Estimates for ideal, clean interfaces

the orthorhombic SrSn(010)/cubic ScPd₃(110) interface was studied in ML-r2SCAN+rVV10, where its work of separation equals 2.16 J/m².